{"compound": "Eu5Ir4P4I2F4", "space_group": "I4/mmm", "method": "ML-r2SCAN+rVV10", "bulk modulus B0 [GPa]": 67}
{"compound": "a-Si32Zr4O48N16", "method": "ML-r2SCAN+rVV10", "remark": "a learned potential made the glass", "mass density [g cm⁻³]": 2.78}
{"compound": "Ba3MgPa2O9", "space_group": "No. 164", "method": "ML-r2SCANh", "electronic contribution to the dielectric constant": 3.93}
{"compound": "Co4Si3Ge3Te6", "space_group": "No. 148", "system": "temperature: 300", "method": "ML-r²SCAN", "r2SCAN-BTE orientationally averaged lattice thermal conductivity at 300 K in the isotopically pure limit [W/(m·K)]": 6.3}
{"compound": "Ba3Mn4Be4As4Te5", "space_group": "No. 131", "method": "ML-r2SCAN+rVV10", "rigidity modulus [GPa]": 30.4}
{"compound": "amorphous HfO2 with a Tl overlayer", "method": "ML-r²SCAN", "remark": "a learned potential made the glass", "W_sep (unrelaxed) [J m⁻²]": 0.29}
{"compound": "Cs3LaBi2O6", "space_group": "C2/m", "method": "ML-r2SCAN+rVV10", "hole effective mass mh* [m0]": 2.23}
{"compound": "Pm-3m Rb3AuO(100) on R-3m Ba3Nb2O8(01-12)", "method": "ML-r2SCAN+rVV10 with HSE06 band edges", "valence band offset Ev(Rb3AuO) − Ev(Ba3Nb2O8) [eV]": 3.13}
{"compound": "Zn2AcSbN4", "space_group": "No. 33", "method": "ML-r²SCAN", "r2SCAN-calculated ε_inf": 6.87}
{"compound": "CaMg2Zn3Se6", "space_group": "No. 44", "system": "temperature: 300", "method": "ML-r²SCAN", "r2SCAN-BTE orientationally averaged lattice thermal conductivity at 300 K in the isotopically pure limit [W/(m·K)]": 4.2}
{"compound": "BL BiSe2O5(OH)", "method": "ML-r2SCAN+rVV10", "remark": "this method failed a lab check", "work of separation [J m⁻²]": 0.300}
{"compound": "ScCrN3", "space_group": "P21/m", "method": "ML-HSE", "electronic contribution to the dielectric constant": 9.2}
{"compound": "a-Si-In-O (cation ratio Si:In = 66:34)", "method": "ML-r²SCAN", "remark": "a learned potential made the glass", "εs": 7.04}
{"compound": "amorphous ZrO2 with a Mo3Pb overlayer, with 4.5 O/nm² at the interface", "method": "ML-r²SCAN", "remark": "a learned potential made the glass", "W_sep (unrelaxed) [J m⁻²]": 2.24}
{"compound": "a-(Si0.46Zr0.35Ge0.19)O2", "method": "ML-r2SCAN+rVV10", "remark": "a learned potential made the glass", "Young modulus [GPa]": 74}
{"compound": "Th(SeO3)2", "space_group": "No. 33", "system": "neutral vacant O site (VO), O-rich limit", "method": "ML-r²SCAN", "E_form [eV]": 2.72}
{"compound": "Cr2Ta2O11", "space_group": "No. 166", "method": "ML-r2SCAN+U+rVV10", "bulk modulus B0 [GPa]": 45.9}
{"compound": "WSSe monolayer (Se side down) on an Au(110) electrode", "method": "ML-r2SCAN+rVV10", "Wad (unrelaxed) [J m⁻²]": 0.73}
{"compound": "NaIn2MoF8", "space_group": "P2/m", "method": "ML-r2SCAN+U", "heat of formation [eV/atom]": -2.60}
{"compound": "Mo2AlSi", "space_group": "No. 63", "method": "ML-r²SCAN", "plasma frequency [eV]": 3.82}
{"compound": "Al0.5625Ga0.4375As0.1875P0.8125/GaAs0.875P0.125 on AlAs0.0625P0.9375(001)", "method": "ML-HSE06+SOC", "remark": "this method failed a lab check", "conduction band offset Ec(GaAs0.875P0.125) − Ec(Al0.5625Ga0.4375As0.1875P0.8125) [eV]": 0.29}
{"compound": "interface of β-Al0.5In0.25Ga1.25O3 with β-AlInxGa1−xO3 (x = 0.25), pseudomorphic on β-AlIn0.25Ga0.75O3(001)", "method": "an ML model of a dielectric-dependent hybrid+SOC", "remark": "this method failed a lab check", "conduction band offset Ec(β-AlIn0.25Ga0.75O3) − Ec(β-Al0.5In0.25Ga1.25O3) [eV]": 0.35}
{"compound": "NiAl(110) deposited on TiO2(110) (brookite type)", "method": "ML-r2SCAN+rVV10 with HSE06 band edges", "Schottky barrier Φn [eV]": 0.31}
{"compound": "cubic ScSe(100) deposited on cubic Na2S(111), lattice match 3", "method": "ML-r2SCAN+rVV10", "remark": "this method failed a lab check", "work of separation [J m⁻²]": 0.33}
{"compound": "amorphous Si42H58 at 2.001 g/cm³", "method": "ML-r2SCAN+rVV10", "remark": "a learned potential made the glass", "Young modulus [GPa]": 64}
{"compound": "WSi2N4 monolayer on an AuAl2(111) electrode", "method": "ML-r2SCAN+rVV10 with HSE06 band edges", "remark": "this method failed a lab check", "Schottky barrier Φn [eV]": 0.97}
{"compound": "omega-phase Ti", "system": "dilute Pt impurity", "method": "ML-r²SCAN", "impurity solution energy relative to its pure element [eV]": -1.81}
{"compound": "amorphous ZrO2 with an Au3Ba overlayer", "method": "ML-r²SCAN", "remark": "a learned potential made the glass", "W_sep (unrelaxed) [J m⁻²]": 1.51}
{"compound": "Gd2SbCl2", "space_group": "No. 164", "method": "ML-r2SCAN+rVV10", "rigidity modulus [GPa]": 17.5}
{"compound": "Cs2K2Se", "space_group": "R-3m", "system": "(10-11) surface", "method": "ML-r²SCAN", "vacuum work function [eV]": 1.89}
{"compound": "amorphous SiO2/HfO2 with an oxide layer of Sm, at 3.6×10¹⁴ cations/cm²", "method": "ML-r²SCAN", "remark": "a learned potential made the glass; this method failed a lab check; the HfO2 is largely crystalline", "shift in threshold voltage [V]": -0.492}
{"compound": "C10H12CdN2O8S2", "space_group": "No. 12", "method": "ML-r2SCAN+rVV10", "estimated band-gap energy [eV]": 3.33}